These calculated values have been blurred a little, so none is exact.

The table lists the approximate HSE trap level Et − Ev (+1/0) for an Al atom occupying a Si lattice site neighboring an interstitial H atom in sinoite (disilicon dinitride oxide) as about 0.29 eV.
Based on approximate HSE, the trap level Et − Ev (+1/0) for a F atom occupying an O lattice site neighboring a N atom occupying an O lattice site in θ-alumina is estimated at 1.71 eV.
The entry for a Ca atom occupying a Hf lattice site neighboring a Ca atom occupying a Hf lattice site in monoclinic hafnium oxide (P21/c) (remark: the host may rearrange around Ca_Hf–Ca_Hf(-2)) records the approximate HSE trap level Et − Ev (-2/-4) as about 2.23 eV.
Note that the approximate HSE trap level Et − Ev (-2/-3) for a Si atom occupying a Hf lattice site neighboring an Y atom occupying a Hf lattice site in monoclinic hafnium oxide (P21/c) (remark: some electrons of Si_Hf–Y_Hf(-2) may be the host's own; some electrons of Si_Hf–Y_Hf(-3) may be the host's own) is about 5.31 eV.
The approximate HSE trap level Et − Ev (+4/+3) for antisite Ga on the Zn sublattice neighboring a W atom occupying an In lattice site in InGaZnO4 (IGZO) (P2/m, an ordered alloy) (remark: Ga_Zn–W_In(+4) may not be converged) is 1.98 eV.
In the case of a N atom occupying an O lattice site neighboring a Sc atom occupying a Hf lattice site in HfO2 (hafnium oxide) (Pca21) (remark: the host may rearrange around N_O–Sc_Hf(+4); N_O–Sc_Hf(+4) may not be converged), the trap level Et − Ev (+4/+3) from approximate r²SCAN is about 0.25 eV.
The approximate HSE trap level Et − Ev (0/-1) for a C atom occupying a Si lattice site neighboring a Mg atom occupying a Si lattice site in β-silicon nitride is about 2.45 eV.
